Formula & Theory & Remark & Predicted band gap (tail states included) [eV] \\
\hline
amorphous Sc49Al23Br15Sr13 oxide & ML-HSE & a learned potential made the glass & 5.0 \\